V3Ag2C2S6 [P21/m] by ML-r2SCAN+rVV10 -> shear modulus 26 GPa
glassy 38.2Sc2O3–24.4Ta2O5–37.4HfO2 (mol%) by ML-r²SCAN (remark: a learned potential made the glass) -> static relative permittivity εr 20
Rb₄Mn₄O₁₃ [P2/c], neutral oxygen monovacancy, oxygen chemical potential at its upper limit by ML-r²SCAN -> formation enthalpy 0.5 eV
HfMo₂O₈ [P3̄1c], hydrogen in an interstitial position by ML-r2SCAN+rVV10 with HSE06 band edges (remark: further charges may be stable) -> trap level Et − Ev (+/0) 3.8 eV
Lu₂CI₂ [Cm] by ML-r2SCAN+rVV10 -> valence-band hole effective mass 0.9 m_0
glassy La₀.₅₃Ti₀.₃₅Mg₀.₁₂O₁.₆₁₅ by ML-r²SCAN (remark: a learned potential made the glass) -> estimated bandgap energy with band tails included 3.6 eV
film of TeO₃ (112̄0) [R3̄c] on Te (101̄0) [P3₁21] by ML-r2SCAN+rVV10 with HSE06 band edges -> valence band lineup (TeO₃ measured from Te) -3.3 eV
amorphous As47Sb11Te42 by ML-HSE06 (remark: a learned potential made the glass) -> estimated energy gap excluding band tails 1.3 eV
ordered BeTe₀.₇₅Se₀.₂₅ [I4̄2m], (102) slab by ML-r2SCAN+rVV10 -> valence band maximum below the vacuum level 5.7 eV
glassy Ga₀.₂₃Ge₀.₁₆Sb₀.₂₈S₀.₃₃ by ML-r2SCAN+D3 (remark: a learned potential made the glass) -> estimated energy gap excluding band tails 1.4 eV
InTaO4 [P2/c], interstitial H by ML-HSE06 (remark: further charges may be stable) -> trap level Et − Ev (+/0) 4.7 eV
PuNF [R3̄m], neutral nitrogen monovacancy, nitrogen chemical potential at its upper limit by ML-r²SCAN -> formation enthalpy 1.9 eV
Sr2CaAl2As4 [C2/m], Mg on Sr's site by ML-HSE06 (remark: further charges may be stable) -> trap level Et − Ev (0/-) 1.1 eV
CaSnC₂Se₃O₃ [P2₁] by ML-r2SCAN and HSE06 -> static dielectric constant κ 12
β-Ga₂O₃–β-AlGaO₃ heterointerface, coherently strained to (001)-oriented β-Al₀.₂₅Ga₁.₇₅O₃ by an ML model of a dielectric-dependent hybrid with spin–orbit coupling (remark: this method failed a lab check) -> valence band lineup (β-Ga₂O₃ measured from β-AlGaO₃) 0.1 eV
AlAs₁₋ₓSbₓ (x = 0.5)–InₓAl₁₋ₓAs (x = 0.875) heterointerface, coherently strained to (001)-oriented InAs₀.₇₅P₀.₂₅ by ML-HSE06 with spin–orbit coupling (remark: this method failed a lab check) -> conduction band lineup (In₀.₈₇₅Al₀.₁₂₅As measured from AlAs₀.₅Sb₀.₅) -0.9 eV